Output of a DFT surrogate for known or invented materials.

compound & space group & functional & electrical resistivity at 300 K [micro-ohm cm] \\
\hline
Ba2Si & R-3m & ML-DFT-r2SCAN & 124 \\
V2N(PN4) & C2/m & ML-DFT-PBEsol & 81 \\
Mg4ScIn4CuNi4 & P4/mbm & ML-DFT-r2SCAN & 17.8 \\
Tm2Fe3Si5 & P4/mnc & ML-DFT-PBEsol & 95 \\
YAl13Ga2Fe9 & Amm2 & ML-DFT-r2SCAN & 64 \\
Ca4Mn4GaCu & Immm & ML-PBEsol+SOC & 93 \\
PuAu3 & Pm-3m & ML-DFT-PBEsol & 38.3 \\
La2YPd2 & P4/mbm & ML-DFT-r2SCAN & 124 \\
LuHf3B4Ge4 & Fmm2 & ML-DFT-r2SCAN & 19.4 \\
CoTi2WN5 & Cm & ML-DFT-r2SCAN & 99 \\
LiYb6Si4 & P63/mcm & ML-DFT-r2SCAN & 80 \\
GaFePd3F3 & P-31m & ML-DFT-r2SCAN & 34.4 \\